These calculated values have been blurred a little, so none is exact

We ran approximate DFT-HSE06 on the F-C pair (F_O–C_O) in HfZrO4 (space group Pc) (ordered mixed crystal) and found that its E_bind ((C_O-F_O)′ formed from C_O′′ + F_O^•, positive means attraction) is 0.22 eV. We ran approximate DFT-HSE06 on the La-F pair (La_Hf–F_O) in HfO2 (space group Pca2_1) and found that its E_bind (neutral defects, positive means attraction) is 5.11 eV. When the H-Cl pair (H_i–Cl_O) in beta-Ga2O3 (space group C2/m) is calculated with approximate DFT-HSE06, the E_bind (Fermi level at the host's own trapped hole's level, positive means attraction) is -0.45 eV. We ran approximate DFT-HSE06 on the Mg-La pair (Mg_Zr–La_Zr) in monoclinic ZrO2 (space group P2_1/c) and found that its E_bind ((La_Zr-Mg_Zr)′′′ formed from La_Zr′ + Mg_Zr′′, positive means attraction) is 0.16 eV. When the P-Li pair (P_N–Li_Ga) in GaN is calculated with approximate DFT-HSE06 (remark: Li_Ga–P_N can rearrange into a lower defect), the E_bind ((Li_Ga-P_N)′′ formed from Li_Ga′′ + P_N^×, positive means attraction) is 0.05 eV. When the Sn-P pair (Sn_Si–P_Si) in alpha-quartz SiO2 (space group P3_221) is calculated with approximate DFT-HSE06 (remark: the host may rearrange around P_Si–Sn_Si(-1)), the E_bind ((P_Si-Sn_Si)′ formed from P_Si′ + Sn_Si^×, positive means attraction) is 2.04 eV. When the Y-Y pair (Y_Ti–Y_Ti) in anatase (TiO2) is calculated with approximate DFT-HSE06, the E_bind ((Y_Ti-Y_Ti)^× formed from Y_Ti^× + Y_Ti^×, positive means attraction) is 0.31 eV. When the Cl-As pair (Cl_C–As_Si) in 4H-SiC is calculated with approximate DFT-HSE06, the E_bind ((As_Si-Cl_C)^× formed from As_Si^• + Cl_C′, positive means attraction) is 1.42 eV. When Ge on Si's site next to interstitial Cl in diamond cubic Si (space group Fd-3m) is calculated with approximate DFT-HSE06, the E_bind (p-type limit, EF = Ev, positive means attraction) is 0.33 eV.